Estimated by a model fitted to DFT

Formula  Symmetry  Case  Theory  Result
polar orthorhombic HfO2  Pca21  substitutional Cd on the Hf site directly beside substitutional Ta on the Hf site  ML-estimated HSE06  complex binding energy with E_F at the host's own trapped hole's level 0.05 eV
cubic ZnTe  -  interstitial Be next to interstitial Mn  ML-HSE06  binding energy (positive if they attract) (Be_i(0) + Mn_i(0) → Be_i–Mn_i(0)) 0.55 eV